Values estimated by a neural network for real and hypothetical materials (not first-principles results)

When glassy Ge74Si13Se13 is calculated with ML-r²SCAN+rVV10 (remark: a learned potential made the glass), the mass density ρm is 4.85 g cm⁻³.

When LaZn5(0001) on top of NaHoS2(0001), lattice match 4 is calculated with ML-r²SCAN+rVV10 (remark: this method failed a lab check), the work of separation (WoS) is 0.60 J/m^2.

When a VN(100) contact to tetragonal ZrO2(001) is calculated with ML-r²SCAN+rVV10 with HSE06 band edges (remark: this method failed a lab check), the φBn is 1.23 eV.

When SbSiTe4 (C2/m) is calculated with ML-r²SCAN+rVV10, the G-modulus is 12.1 GPa.